Surrogate-model predictions for materials that may not exist:

With ML-r2SCAN+rVV10 with HSE06 band edges, we obtain for monolayer GaS on As(0001) (remark: this method failed a lab check) an n-type Schottky barrier height of 0.76 eV. With ML-r2SCAN+rVV10 with HSE06 band edges, we obtain for 1L MoSi<sub>2</sub>N<sub>4</sub> in contact with As(0001) (remark: this method failed a lab check) an n-type Schottky barrier height of 0.87 eV. With ML-r2SCAN+rVV10 with HSE06 band edges, we obtain for 1L HfS<sub>2</sub> in contact with Ta(100) (remark: this method failed a lab check) an n-type Schottky barrier height of 0.52 eV. With ML-r2SCAN+rVV10 with HSE06 band edges, we obtain for 1L MoSe<sub>2</sub> in contact with Mg(0001) (remark: this method failed a lab check) an n-type Schottky barrier height of 0.54 eV. Calculations on 1L GaTe in contact with Co(0001) with ML-r2SCAN+rVV10 with HSE06 band edges (remark: this method failed a lab check) yield an n-type Schottky barrier height of 0.57 eV. With ML-r2SCAN+rVV10 with HSE06 band edges, we obtain for 1L BiOBr in contact with 1T-TaSe<sub>2</sub> (remark: this method failed a lab check) an n-type Schottky barrier height of 0.17 eV. With ML-r2SCAN+rVV10 with HSE06 band edges, we obtain for 1L α-In<sub>2</sub>Se<sub>3</sub> (tetrahedral In down) in contact with graphite (remark: this method failed a lab check) an n-type Schottky barrier height of 0.54 eV. Calculations on 1L WSe<sub>2</sub> in contact with VSe<sub>2</sub> with ML-r2SCAN+rVV10 with HSE06 band edges (remark: this method failed a lab check) yield an n-type Schottky barrier height of 1.56 eV.